Estimates, from a fitted model

// cubic Mg$_{0.215}$Fe$_{0.5715}$Sr$_{0.1905}$O (No. 225): ML-estimated point of fusion is 2765 kelvins

Chapter 3 focuses on Nb3Fe11O24, with an ML-estimated melting point of 1800 K.

Students should remember that Sn$_{0.2}$Rb$_{0.8}$Hg$_{2}$ has an ML-estimated melting point of 547 K.